This document contains no calculations or measurements, only machine-learned estimates of what each named method would give. Some random noise has been added.

Question: For a single Pd interstitial at the interface of Ge(100) with an overlayer of amorphous Sc0.9Si0.1O1.55 (remark: an idealized interface; a learned potential made the glass), what is the dopant segregation energy (positive if the dopant prefers the semiconductor interior to every interface site) in surrogate r²SCAN? Answer: about -0.79 eV.
We report the surrogate r²SCAN segregation energy for NiSi2 (fluorite type) on Ge(111) with the In_Ge substitutional defect at the interface (remark: an idealized interface) as -1.0 eV.
The surrogate r²SCAN functional places the solute segregation energy (energy with the dopant at its preferred interface site less that with it in the semiconductor) for substitutional Ga on the Si site in the interfacial region of Ba/Si(100) (remark: an idealized interface) at -1.2 eV.
Note that the surrogate r²SCAN segregation energy (best interface site versus semiconductor bulk, negative values favour pile-up) for the Te-on-Si substitution at the YPt2/Si(100) interface (remark: an idealized interface) is -1.5 eV.
For a system consisting of the Sc_i defect at the Tl/Ge(110) interface (remark: an idealized interface), the surrogate r²SCAN segregation energy (negative when the best interface site is more stable than a site inside the semiconductor) is about -1.78 eV.
Next is substitutional Sb located at the SiGe(110)/Sc boundary (remark: an idealized interface), where surrogate r²SCAN puts the segregation energy (dopant energy at the best interface site minus that inside the semiconductor) at -1.44 eV.
Note on N at an interstitial site at an interface site in the Ni4B3/Si(100) stack (remark: an idealized interface): segregation energy (negative when the best interface site is more stable than a site inside the semiconductor) with surrogate r²SCAN is -1.9 eV.
The predicted best-site segregation energy (interface minus semiconductor interior) for Se on the Si sublattice sitting between the Nb3Ge film and the SiGe(110) surface (remark: an idealized interface), using surrogate r²SCAN, is -2.3 eV.
Next is the amorphous Zr0.6Tm0.4O1.54N0.17/Si(100) interface with a single Sn atom replacing Si (remark: an idealized interface; a learned potential made the glass), where surrogate r²SCAN puts the solute segregation energy (energy with the dopant at its preferred interface site less that with it in the semiconductor) at -0.14 eV.
For the dopant segregation energy (best interface site relative to the semiconductor interior, negative if the interface is preferred) of the Gd3Si5/SiGe(100) heterointerface hosting the C-on-Si substitution (remark: an idealized interface), surrogate r²SCAN yields -1.61 eV.
We report the surrogate r²SCAN dopant segregation energy (positive if the dopant prefers the semiconductor interior to every interface site) for the Be_Si substitutional defect located at the Si(100)/PtGe2 boundary (remark: an idealized interface) as about -1.6 eV.
